Learned estimates of DFT results for real and hypothetical materials (not simulated directly).

Formula  Space group  Case  Functional  Remark  Result
aluminum hafnium sulfide (Al₂HfS₅)  #36  -  ML-HSE  -  predicted energy gap 2.44 eV
C₁₂H₁₀N₂O₄S  #2  -  ML-r²SCAN  -  optical permittivity ε_opt 3.13
Mg16Cd7NiAs16  Pnma  -  ML-evGW0  -  predicted energy gap 0.83 eV
barium strontium lead oxide (BaSr₂PbO)  #123  -  ML-r2SCAN+rVV10  -  bulk modulus B 45.5 GPa
cobalt titanium oxide (CoTiO₃)  #155  -  ML-HSE06 with spin-orbit coupling where it matters  -  conduction-band effective mass 3.1 m0
aragonite-type LaBO₃(101) with a hexagonal CdSe(112̄0) overlayer  -  -  ML-r2SCAN+rVV10 with HSE06 band edges  -  valence-band edge of CdSe above that of LaBO₃ 1.81 eV
Cd₂Se₃O₂  #31  -  ML-r2SCAN+rVV10, without spin-orbit coupling, over all directions  -  conduction-band effective mass 0.45 m0
β-Ga₁.₇₅Al₀.₂₅O₃/β-Lu₁.₂₅Sc₀.₇₅O₃, strained to β-Ga₂O₃ (2̄01)  -  -  an ML model of a dielectric-dependent hybrid+SOC  this method failed a lab check  valence-band edge of β-Al₀.₂₅Ga₁.₇₅O₃ above that of β-Sc₀.₇₅Lu₁.₂₅O₃ -0.73 eV
La₂OC₂  #108  -  ML-r²SCAN  -  plasma frequency ωp 2.34 eV
barium mercury oxide (BaHg₂O₂)  #166  -  ML-HSE  -  predicted energy gap 2.28 eV
ZrAl₃/diamond(111) Schottky junction  -  -  ML-r2SCAN with HSE06 band edges  this method failed a lab check  Schottky barrier height for electrons 4.19 eV
YNb2O5N  P21/c  -  ML-r²SCAN  -  static dielectric constant ε0 30.3
Au(111) on Ti-ended Ti2SC(0001) (211 MAX structure)  -  -  ML-r2SCAN+rVV10  this method failed a lab check  reversible work per unit area to separate the interface into two free surfaces 4.22 J m⁻²
Sc18Al3Fe4Ru3  Cmmm  -  ML-r²SCAN  -  plasma frequency ωp 1.52 eV
BiSiS3  P-31m  (0001) surface, from the bulk band edges  ML-r2SCAN+rVV10  -  E_vac − E_VBM 5.90 eV
monolayer SnS on Nb(100)  -  -  ML-r2SCAN+rVV10 with HSE06 band edges  this method failed a lab check  Schottky barrier height for electrons 0.85 eV